Formula	Symmetry	Theory	Static dielectric constant
NH4Y(NH3)O(PO4)	P21	ML-r²SCAN+U+rVV10 and HSE06	7.1